## Yb3ScZn18Rh3Au5 (P1)
ML-r2SCAN results
bare plasma frequency ω_pl: 3.1 eV

## DyUCd2Ga2Pd2 (P4/mmm)
ML-r2SCAN results
bare plasma frequency ω_pl: 3.2 eV